Approximate values from a learned model for possibly hypothetical materials

ML-r2SCAN+rVV10 run on amorphous silver-silicon-sulfur (5 at.% Ag, 21 at.% Si and 74 at.% S) (remark: a learned potential made the glass) finished: mass density ρ_m = 2.30 g/cm3
ML-r2SCAN+rVV10 run on amorphous Al95Sc5 oxide (remark: a learned potential made the glass) finished: mass density ρ_m = 3.20 g/cm3
ML-r2SCAN+rVV10 run on amorphous Zr47Ti28Al17Si8 oxide (remark: a learned potential made the glass) finished: mass density ρ_m = 4.48 g/cm3
ML-r2SCAN run on amorphous cobalt-calcium-niobium (72 at.% Co, 23 at.% Ca and 5 at.% Nb) (remark: a learned potential made the glass) finished: mass density ρ_m = 5.80 g/cm3
ML-r2SCAN+rVV10 run on amorphous Ag6Sb8Te86 (remark: a learned potential made the glass) finished: mass density ρ_m = 6.05 g/cm3
ML-r2SCAN+rVV10 run on amorphous Sb3Te2Se5 (remark: a learned potential made the glass) finished: mass density ρ_m = 5.33 g/cm3
ML-r2SCAN+rVV10 run on amorphous As62Sn10Sb4Se24 (remark: a learned potential made the glass) finished: mass density ρ_m = 5.05 g/cm3
ML-r2SCAN+rVV10 run on amorphous Zn70W26In4 oxide (remark: a learned potential made the glass) finished: mass density ρ_m = 6.09 g/cm3
ML-r2SCAN+rVV10 run on amorphous zirconium-germanium-antimony-selenium (19 at.% Zr, 41 at.% Ge, 19 at.% Sb and 21 at.% Se) (remark: a learned potential made the glass) finished: mass density ρ_m = 5.58 g/cm3
ML-r2SCAN run on amorphous Co64Ga26B10 (remark: a learned potential made the glass) finished: mass density ρ_m = 8.40 g/cm3
ML-r2SCAN+rVV10 run on amorphous germanium-antimony-sulfur (20 at.% Ge, 53 at.% Sb and 27 at.% S) (remark: a learned potential made the glass) finished: mass density ρ_m = 5.10 g/cm3
ML-r2SCAN+rVV10 run on amorphous Ta64Si36 oxide (remark: a learned potential made the glass) finished: mass density ρ_m = 5.62 g/cm3
ML-r2SCAN+rVV10 run on amorphous Hf/Ga-doped Al2O3 (18 cation % Hf and 6 cation % Ga) (remark: a learned potential made the glass) finished: mass density ρ_m = 4.76 g/cm3
ML-r2SCAN+rVV10 run on amorphous In-Ta-Sn-O (cation ratio In:Ta:Sn = 69:25:6) (remark: a learned potential made the glass) finished: mass density ρ_m = 7.29 g/cm3
ML-r2SCAN+rVV10 run on amorphous Ca-Ga-Ta-O (cation ratio Ca:Ga:Ta = 35:34:31) (remark: a learned potential made the glass) finished: mass density ρ_m = 5.59 g/cm3
ML-r2SCAN+rVV10 run on amorphous Si-Nb-O (cation ratio Si:Nb = 57:43) (remark: a learned potential made the glass) finished: mass density ρ_m = 3.05 g/cm3
ML-r2SCAN+rVV10 run on amorphous zinc-arsenic-tellurium-selenium (62 at.% Zn, 8 at.% As, 11 at.% Te and 19 at.% Se) (remark: a learned potential made the glass) finished: mass density ρ_m = 5.47 g/cm3
ML-r2SCAN+rVV10 run on amorphous Mg/Sc-doped Ta2O5 (6 cation % Mg and 5 cation % Sc) (remark: a learned potential made the glass) finished: mass density ρ_m = 7.33 g/cm3
ML-r2SCAN+rVV10 run on amorphous Zr-Sr-O (cation ratio Zr:Sr = 75:25) (remark: a learned potential made the glass) finished: mass density ρ_m = 5.14 g/cm3
ML-r2SCAN+rVV10 run on amorphous B65Sb35 oxide (remark: a learned potential made the glass) finished: mass density ρ_m = 3.56 g/cm3
ML-r2SCAN+rVV10 run on amorphous silver-silicon-selenium (21 at.% Ag, 36 at.% Si and 43 at.% Se) (remark: a learned potential made the glass) finished: mass density ρ_m = 4.72 g/cm3
ML-r2SCAN run on amorphous Cu52Hf35C13 (remark: a learned potential made the glass) finished: mass density ρ_m = 11.21 g/cm3
ML-r2SCAN+rVV10 run on amorphous P-Al-Ta-O (cation ratio P:Al:Ta = 50:46:4) (remark: a learned potential made the glass) finished: mass density ρ_m = 2.76 g/cm3
ML-r2SCAN+rVV10 run on amorphous Zn-Sn-Ga-O (cation ratio Zn:Sn:Ga = 43:35:22) (remark: a learned potential made the glass) finished: mass density ρ_m = 6.00 g/cm3